Estimates for ideal, clean interfaces

C15 YRh2(110) covered by cubic YH2(110)
functional: estimated r²SCAN+rVV10
work of separation: 2.81 J/m²

Pm-3m ZrRh3(110) on P42/mnm SnO2(110)
functional: estimated r²SCAN+rVV10
remark: this method failed a lab check: work of separation
work of separation: 2.33 J/m²